Machine-learning estimates, not calculations

When the Na$_{Zr}$–O$_{i}$ complex in monoclinic ZrO$_2$ (P2$_1$/c, No. 14) is calculated with surrogate HSE06 (remark: shallow levels aren't counted), the (3−/5−) thermodynamic transition level above the valence band edge is 3.1 eV.
When the Mo$_{Hf}$–W$_{Hf}$ complex in monoclinic HfO$_2$ is calculated with ML-HSE06 (remark: shallow levels aren't counted), the (−/2−) thermodynamic transition level above the valence band edge is 5 eV.
We ran estimated HSE06 on In on C's site next to Te on C's site in 4H-SiC (P63mc) (remark: shallow levels aren't counted) and found that its (+/−) thermodynamic transition level above the valence band edge is 2.71 eV.
We ran estimated HSE06 on the As$_{In}$–Ti$_{In}$ complex in bixbyite In$_2$O$_3$ (Ia$\bar{3}$, No. 206) (remark: shallow levels aren't counted) and found that its (3+/+) thermodynamic transition level above the valence band edge is 2 eV.